Every entry in this file is a machine-learned estimate of what the listed functional would return, not a calculated or measured result. Some random noise has been added.

ML-estimated r2SCAN | an extra Ti atom between lattice sites at the plane of contact between Sb and Si(001) (remark: an idealized interface) | best-site segregation energy | about -0.7 eV
The short answer is that the ML-estimated HSE06 defect-pair binding energy for Zn on the Si sublattice directly beside Br at a site normally held by C in SiC (P63mc) (remark: all defects neutral) is about 5.0 eV.
The ML-estimated r2SCAN data give the dopant segregation energy (positive if the dopant prefers the semiconductor interior to every interface site) for one C atom in place of a host Si atom at the interface between In and Si(110) (remark: an idealized interface) as about -0.4 eV.
Using ML-estimated HSE06, we find that the pairwise binding energy for a pair of adjacent defects in quartz-type GeO2 comprising one Sc atom in place of a host Ge atom and the B interstitial (remark: all defects neutral) is 5.95 eV.
Our ML-estimated r2SCAN estimate of the interfacial segregation energy (energy at the preferred interface site, taking the semiconductor interior as zero) for a single Co interstitial at the interface between VSi2 (CrSi2 type) and Si(110) (remark: an idealized interface) is -2.6 eV.
We report the ML-estimated HSE06 binding energy (separated minus paired, all defects neutral) for a complex of the La-on-Mg substitution and the Cd_Mg substitutional defect at nearest-neighbour separation in MgO as 1.2 eV.
Method: ML-estimated HSE06; property: binding energy; structure: a single Li interstitial immediately neighbouring Si occupying one Te site in zinc-blende CdTe (remark: all defects neutral); value: about 1.57 eV.
